These calculated values have been blurred a little, so none is exact.

For the complex formed by Al substituting for Si and Ti substituting for Si in β-silicon nitride, approximate DFT-r2SCAN gives the association energy (energy released on pairing) for Al_{Si}′ + Ti_{Si}′ → (Al_{Si}-Ti_{Si})′′ as about -0.76 eV.
For the valence band offset ΔE_v (positive if lower in the top layer) for HfS2 on WSTe (remark: unreliable, as it has next to no gap; this method failed a lab check: barrier for holes), the approximate r2SCAN+rVV10 with HSE06 band edges value is about 1.65 eV.
Within approximate DFT-r2SCAN, the energy to move the dopant from the silicon interior to the Si₀.₇₅Ge₀.₂₅ interior for Tl_Ge or Tl_Si at the Si₀.₇₅Ge₀.₂₅/Si(110) interface (2D concentration of 1.19×10¹⁴ atoms per cm²) (remark: the alloy is an ordered stand-in) comes to -0.2 eV.
[approximate DFT-r2SCAN] The segregation free energy at grain boundaries (ΔF_seg) for Mo in W at 800 K is -0.34 eV.
This section concerns the complex formed by Mn substituting for Ga and a F interstitial defect in wurtzite gallium nitride (remark: Mn_Ga–F_i can rearrange into a lower defect; F_i can rearrange into a lower defect), whose association energy (energy released on pairing) for neutral defects in approximate DFT-HSE06 is 1.9 eV.
Approximate DFT-r2SCAN predicts the upper bound on the 3D migration barrier for migration of the Sn_{Al}–V_{Al} pair in θ-alumina (C2/m, #12, q = -2) (remark: The r2SCAN search in the smaller supercell gave a path whose top lies 0.3 eV above this path's highest saddle in that same cell) to be about 4.1 eV.
For the association energy (energy released on pairing) for neutral defects for the complex formed by F substituting for O and Mg substituting for Al in rhombohedral perovskite lanthanum aluminate, the approximate DFT-HSE06 value is 5.48 eV.
According to approximate DFT-HSE06, the metastable (5+/4+) level's depth below the conduction band minimum for the complex formed by Hf substituting for In and N substituting for O in c-indium oxide (remark: Hf_In–N_O(+5) has rearranged away from the named sites; Hf_In–N_O(+5) may not be converged) equals about 2.5 eV.
Note that the approximate DFT-HSE06 association energy (energy released on pairing) for O_{N}• + V_{B}′′′ → (O_{N}-V_{B})′′ for the complex formed by O substituting for N and a B-site vacancy in cubic boron nitride (remark: v_B(-3) may not be converged) is 3.99 eV.
If approximate DFT-HSE06 is used for As on C's site next to S on C's site in C (Fd-3m) (remark: As_C–S_C(0) has rearranged away from the named sites; the host may rearrange around As_C–S_C(0)), the resulting association energy (energy released on pairing) for neutral defects is 2.56 eV.
For the E_seg (relative to bulk GaSb) for InAs on GaSb(001) with Cu incorporated interstitially at the interface (2D concentration of 1.33×10¹⁴ atoms per cm²), the approximate DFT-r2SCAN value is -0.1 eV.
Approximate DFT-r2SCAN relative energy E_rel at the phosphorus site in the 4th atomic plane of InP (main interface site as reference) for S substituting for As or P at the In₀.₅Ga₀.₅As/InP(001) interface (2D concentration of 1.43×10¹⁴ atoms per cm²): 0.01 eV.
The approximate r2SCAN+rVV10 with HSE06 band edges prediction for the conduction band offset ΔE_c (positive if lower in the substrate) of Cmcm Ta3N5(110) on Fd-3m CoAl2O4(111) is about -3.49 eV.
